Surrogate-model predictions

1. Rh(001) on TaN-ended Ta2N(10−11) (ε-Fe2N structure): ML-estimated r²SCAN+rVV10 (remark: this method has passed no lab check, and failed one on pairs that react) work of separation 4.17 J/m^2
2. rhombohedral Y₂C(0001)/orthorhombic BaBr₂(101) interface: ML-estimated r²SCAN+rVV10 (remark: this method failed a lab check: work of separation) work of separation 0.81 J/m^2
3. rhombohedral GaF₃(011̄2)/cubic C(100) interface: ML-estimated r²SCAN+rVV10 work of separation 0.65 J/m^2
4. Pm-3m LaZn(111) on Fm-3m Co2FeSi(111): ML-estimated r²SCAN+rVV10 work of separation 3.37 J/m^2